Calculated results with some random noise added

compound, space group, system, functional, remark, hopping barrier for long-range diffusion (within the (0 0 1) plane) [eV]
La2O3, P-3m1, "lithium migration by the interstitial mechanism, hexagonal, charge +1", approximate r2SCAN, "The lowest form's or the saddle's largest moves, in the smaller cell and then in HSE06, add up to over 0.8 Å, so HSE06's value is less sure", 0.06